Estimates, from a fitted model

Table. ML-estimated transverse velocity [km/s].
Eu0.92Ni4Si4.7Sn7.3 2.6
CeInNbO6 3.2
Pb2Tm6Zn 1.9
ScS2 3.5
GdCo10Ta2 2.8
Ca3Nd4C3Au2O18 2.6
Hf3SiC2 3.5
K2MgGe 2.1
Co3Ge 2.7
Ca3Ge3S2O12 3.1
LuNi0.97Co0.03Sb 2.6
P3S4 2.0
Sr2ZnP2 2.8